Approximate values from a learned model for materials that may not exist (not first-principles results).

[ML-hybrid DFT (HSE06)] Gd2Hf2O7 (Fd-3m): electronic contribution to the polarizability = 17.9 Å³ per formula unit